Surrogate-model predictions

At the ML-predicted r2SCAN+rVV10 level, CuAl2(211) (I4/mcm)/PdAs2(100) (Pa-3) shows a work of separation of 1.9 J/m². According to ML-predicted r2SCAN+rVV10, PdCoO2(01-15) (R-3m)/Ta2Ni(110) (I4/mcm) has a work of separation of 4.8 J/m². At the ML-predicted r2SCAN+rVV10 level, K(110) bonded to CaO(110) (remark: this method failed a lab check: a work of adhesion's change between two substrates) shows a work of separation of 0.6 J/m². At the ML-predicted r2SCAN+rVV10 level, P4/mmm MnAl(201) on R-3m B6O(01-12) (remark: this method failed a lab check: work of separation) shows a work of separation of 2.9 J/m². According to ML-predicted r2SCAN+rVV10, Ga2Se3(010) (Cc)/LaAlO3(10-14) (R-3c) has a work of separation of 0.8 J/m². At the ML-predicted r2SCAN+rVV10 level, SrHg(110) (Pm-3m)/MnIr(110) (P4/mmm) shows a work of separation of 2.5 J/m². At the ML-predicted r2SCAN+rVV10 level, TiAlN2(001) (P4/mmm) [rock salt (100)]/SrCO3(100) (Pnma) (remark: this method failed a lab check: work of separation) shows a work of separation of 1.1 J/m². According to ML-predicted r2SCAN+rVV10, Pd3Sn(110) (Pm-3m)/Cu(111) (Fm-3m) has a work of separation of 3.1 J/m². At the ML-predicted r2SCAN+rVV10 level, Co2Si(001) (Pnma)/Zr2InN(0001) (P63/mmc) shows a work of separation of 4.4 J/m². At the ML-predicted r2SCAN+rVV10 level, FePt(101) (P4/mmm)/BaSnO3(110) (Pm-3m) (remark: this method failed a lab check: work of separation) shows a work of separation of 1.7 J/m². At the ML-predicted r2SCAN+rVV10 level, MoGe2(100) (Pnma)/CaSO4(001) (Cmcm) (remark: this method failed a lab check: work of separation) shows a work of separation of 0.2 J/m². At the ML-predicted r2SCAN+rVV10 level, Fd-3m ScNi2(100) on P-3m1 CaZn2P2(0001) (remark: this method failed a lab check: work of separation) shows a work of separation of 2.8 J/m². At the ML-predicted r2SCAN+rVV10 level, R-3m PdCoO2(01-12) on I4/mmm La2BiO2(101) shows a work of separation of 1.5 J/m². According to ML-predicted r2SCAN+rVV10, Fe4N(100) (Pm-3m)/NbRh3(110) (Pm-3m) has a work of separation of 4.6 J/m². According to ML-predicted r2SCAN+rVV10, Co(0001) bonded to YB2(10−11) (remark: this method has passed no lab check, and failed one on pairs that react) has a work of separation of 3.3 J/m². At the ML-predicted r2SCAN+rVV10 level, Ir(111) (Fm-3m)/Co2MnGe(111) (Fm-3m) shows a work of separation of 5 J/m².